At the ML-DFT-r2SCAN level, non-crystalline 74SiO2·26SrO (remark: a learned potential made the glass) shows an estimated bandgap with tail states of 4.32 eV.
According to ML-DFT-HSE06, non-crystalline 49.2Al2O3·37.5MgO·7La2O3·6.2SiO2 (remark: a learned potential made the glass) has an estimated bandgap with tail states of 5.13 eV.
At the ML-DFT-HSE06 level, non-crystalline Sc8Ge32Se24S36 (remark: a learned potential made the glass) shows an estimated gap without tail states of 2.50 eV.
According to ML-DFT-HSE06, non-crystalline Si4Sb10Se80S6 (remark: a learned potential made the glass) has an estimated gap without tail states of 1.95 eV.
According to ML-DFT-HSE06, non-crystalline Ga62Se38 (remark: a learned potential made the glass) has an estimated gap without tail states of 2.10 eV.
At the ML-DFT-r2SCAN level, non-crystalline 71.2Y2O3·21.2Al2O3·7.7SiO2 (remark: a learned potential made the glass) shows an estimated bandgap with tail states of 4.12 eV.
At the ML-DFT-HSE06 level, amorphous Al62La24Ta9Sc5 oxide (remark: a learned potential made the glass) shows an estimated bandgap with tail states of 5.33 eV.
According to ML-DFT-HSE06, non-crystalline 69.3SiO2·17Al2O3·13.7Ta2O5 (remark: a learned potential made the glass) has an estimated bandgap with tail states of 4.98 eV.
At the ML-DFT-HSE06 level, non-crystalline 47.6La2O3·41.3SiO2·6.3Al2O3·4.8Sc2O3 (remark: a learned potential made the glass) shows an estimated bandgap with tail states of 5.39 eV.
At the ML-DFT-r2SCAN level, non-crystalline 77.3SiO2·14.1Sc2O3·8.6Ta2O5 (remark: a learned potential made the glass) shows an estimated bandgap with tail states of 4.11 eV.
According to ML-r2SCAN+D3, non-crystalline Si14As15Se71 (remark: a learned potential made the glass) has an estimated gap without tail states of 1.88 eV.
According to ML-DFT-HSE06, non-crystalline La9Ge13Se78 (remark: a learned potential made the glass) has an estimated gap without tail states of 2.26 eV.
At the ML-DFT-HSE06 level, non-crystalline Ge19Si17Se64 (remark: a learned potential made the glass) shows an estimated gap without tail states of 2.45 eV.
At the ML-DFT-HSE06 level, amorphous Sb68Al26Ti6 oxynitride with 14% N (remark: a learned potential made the glass) shows an estimated bandgap with tail states of 3.13 eV.
At the ML-r2SCAN+D3 level, amorphous Te13Ga17Se70 (remark: a learned potential made the glass) shows an estimated gap without tail states of 1.20 eV.
According to ML-DFT-HSE06, non-crystalline Si5As8Sb6Te81 (remark: a learned potential made the glass) has an estimated gap without tail states of 1.21 eV.
According to ML-DFT-HSE06, non-crystalline Sb23Se24S53 (remark: a learned potential made the glass) has an estimated gap without tail states of 1.76 eV.
At the ML-r2SCAN+D3 level, non-crystalline Al12Ge11As40S37 (remark: a learned potential made the glass) shows an estimated gap without tail states of 1.73 eV.
At the ML-DFT-HSE06 level, non-crystalline (SiO2)0.93(Y2O3)0.07 (remark: a learned potential made the glass) shows an estimated bandgap with tail states of 6.09 eV.
At the ML-DFT-r2SCAN level, non-crystalline Ge0.62Sc0.31Y0.07O1.503N0.205 (remark: a learned potential made the glass) shows an estimated bandgap with tail states of 3.25 eV.
At the ML-DFT-r2SCAN level, non-crystalline 57.7Al2O3·21.2Ta2O5·13.5La2O3·7.7SiO2 (remark: a learned potential made the glass) shows an estimated bandgap with tail states of 4.04 eV.
According to ML-DFT-r2SCAN, non-crystalline Ta0.5Si0.29Mg0.21O1.484N0.371 (remark: a learned potential made the glass) has an estimated bandgap with tail states of 2.85 eV.
According to ML-DFT-HSE06, amorphous S37As9Se54 (remark: a learned potential made the glass) has an estimated gap without tail states of 2.49 eV.
At the ML-DFT-HSE06 level, non-crystalline Si0.52Ti0.48O1.195N0.537 (remark: a learned potential made the glass) shows an estimated bandgap with tail states of 2.95 eV.
At the ML-DFT-r2SCAN level, amorphous Y62Zn38 oxynitride with 20% N (remark: a learned potential made the glass) shows an estimated bandgap with tail states of 2.59 eV.
According to ML-DFT-HSE06, non-crystalline Si0.82Y0.18O0.995N0.61 (remark: a learned potential made the glass) has an estimated bandgap with tail states of 4.50 eV.
At the ML-DFT-r2SCAN level, non-crystalline (Al2O3)0.613(MgO)0.323(SiO2)0.065 (remark: a learned potential made the glass) shows an estimated bandgap with tail states of 3.94 eV.
At the ML-DFT-HSE06 level, non-crystalline 81.7SiO2·18.3Ta2O5 (remark: a learned potential made the glass) shows an estimated bandgap with tail states of 5.31 eV.
At the ML-r2SCAN+D3 level, non-crystalline Ge7Se71S22 (remark: a learned potential made the glass) shows an estimated gap without tail states of 1.81 eV.
At the ML-DFT-r2SCAN level, amorphous Al61Sr24Si15 oxide (remark: a learned potential made the glass) shows an estimated bandgap with tail states of 4.11 eV.
At the ML-DFT-HSE06 level, amorphous Ge16Ga24Se60 (remark: a learned potential made the glass) shows an estimated gap without tail states of 2.37 eV.
At the ML-DFT-HSE06 level, non-crystalline Ge16Se52S32 (remark: a learned potential made the glass) shows an estimated gap without tail states of 2.63 eV.